Within ML-r2SCAN, La5Sn3Se (space group Cm) is found to have a minimum plasma frequency of 1.14 eV.
the strontium tin nitride Sr2Sn5N8 (space group #9) was studied in ML-r2SCAN, where its maximum e31,f of a clamped film equals 0.71 C/m².
Within ML-r2SCAN, GeV4Se4S4 (space group #216) is found to have a logarithmic volume derivative of the magnetic moment of 0.95.
Within ML-r2SCAN, intermetallic TaPd2Ni4 (space group #12) is found to have an intensity reflection coefficient at 550 nm of 60.5 %.
Within ML-r2SCAN, Y5GeAu4 (space group #123) is found to have an intensity reflection coefficient at 633 nm of 50.8 %.
Within ML-r2SCAN, Na2HoMoO4(PO4) (space group Ibca) is found to have an energy offset between the first and second valence bands of 0.001 eV.
Mg2Zn3Sn10Pd7Au12 (space group #115) was studied in ML-r2SCAN, where its ε2 at 633 nm equals 13.5.
the zinc gallium nitride ZnGaN2 (space group #166) was studied in ML-r2SCAN, where its Young's modulus (Y) equals 181 GPa.